# ML estimates for known or invented materials

an ML model of a dielectric-dependent hybrid + spin-orbit coupling gives PbTiO3/Y0.5Bi0.5ScO3, (001) orientation, at the in-plane lattice constant of NdGaO3 (remark: this method failed a lab check) a hole barrier from the first layer into the second of 0.12 eV. an ML model of a dielectric-dependent hybrid + spin-orbit coupling gives LaAl0.5Ga0.5O3/SrTiO3, (001) orientation, at the in-plane lattice constant of LaAl0.5Y0.5O3 (remark: this method failed a lab check) a hole barrier from the first layer into the second of -0.22 eV. an ML model of a dielectric-dependent hybrid + spin-orbit coupling predicts that PbHf0.75Ti0.25O3/K0.5Na0.5Ta0.25Nb0.75O3, (001) orientation, at the in-plane lattice constant of SrHfO3 (remark: this method failed a lab check) has a hole barrier from the first layer into the second of 0.58 eV. an ML model of a dielectric-dependent hybrid + spin-orbit coupling gives β-Al1.25In0.5Ga0.25O3/β-(Al0.625Ga0.375)2O3, (010) orientation, at the in-plane lattice constant of β-Al0.25Ga1.75O3 (remark: this method failed a lab check) a hole barrier from the first layer into the second of -0.07 eV. an ML model of a dielectric-dependent hybrid + spin-orbit coupling predicts that CaZrO3/PbZr0.75Hf0.25O3, (001) orientation, at the in-plane lattice constant of PbZrO3 (remark: this method failed a lab check) has a hole barrier from the first layer into the second of -1.14 eV. an ML model of a dielectric-dependent hybrid + spin-orbit coupling gives β-Al0.75In0.25GaO3/β-Al1.5Ga0.5O3 on β-In0.25Ga1.75O3(−201) (remark: this method failed a lab check) a hole barrier from the first layer into the second of 0.36 eV. an ML model of a dielectric-dependent hybrid + spin-orbit coupling predicts that CaSnO3/SrZr0.75Ti0.25O3, (001) orientation, at the in-plane lattice constant of GdScO3 (remark: this method failed a lab check) has a hole barrier from the first layer into the second of -0.46 eV. an ML model of a dielectric-dependent hybrid + spin-orbit coupling predicts that La0.5Y0.5InO3/KNbO3, (001) orientation, at the in-plane lattice constant of Ca0.5Pb0.5Sn0.5Ti0.5O3 (remark: this method failed a lab check) has a hole barrier from the first layer into the second of 0.15 eV. an ML model of a dielectric-dependent hybrid + spin-orbit coupling predicts that β-Al0.75In0.5Ga0.75O3/β-AlIn0.25Ga0.75O3, (010) orientation, at the in-plane lattice constant of β-In0.25Ga1.75O3 (remark: this method failed a lab check) has a hole barrier from the first layer into the second of 0.09 eV. an ML model of a dielectric-dependent hybrid + spin-orbit coupling gives NaTaO3/LaScO3, (001) orientation, at the in-plane lattice constant of LaScO3 (remark: this method failed a lab check) a hole barrier from the first layer into the second of 0.07 eV. an ML model of a dielectric-dependent hybrid + spin-orbit coupling gives CaTiO3/CaZr0.5Ti0.5O3 on Ba0.5Pb0.5SnO3(001) (remark: this method failed a lab check) a hole barrier from the first layer into the second of 0.44 eV. an ML model of a dielectric-dependent hybrid + spin-orbit coupling gives Y0.5Bi0.5ScO3/YScO3, (001) orientation, at the in-plane lattice constant of KNbO3 (remark: this method failed a lab check) a hole barrier from the first layer into the second of 0.84 eV. an ML model of a dielectric-dependent hybrid + spin-orbit coupling predicts that β-Al0.25Ga1.75O3/β-Ga2O3 on β-Al1.5In0.5O3(001) (remark: this method failed a lab check) has a hole barrier from the first layer into the second of 0.00 eV. an ML model of a dielectric-dependent hybrid + spin-orbit coupling predicts that β-(Al0.625Ga0.375)2O3/β-(Al0.75Ga0.25)2O3, (001) orientation, at the in-plane lattice constant of β-Al0.25Ga1.75O3 (remark: this method failed a lab check) has a hole barrier from the first layer into the second of 0.09 eV. an ML model of a dielectric-dependent hybrid + spin-orbit coupling gives CaZr0.25Sn0.75O3/Ba0.5Sr0.5TiO3, (001) orientation, at the in-plane lattice constant of PrScO3 (remark: this method failed a lab check) a hole barrier from the first layer into the second of -1.05 eV. an ML model of a dielectric-dependent hybrid + spin-orbit coupling predicts that Ba0.5Ca0.5Zr0.5Hf0.5O3/KSbO3, (001) orientation, at the in-plane lattice constant of YInO3 (remark: this method failed a lab check) has a hole barrier from the first layer into the second of -0.07 eV.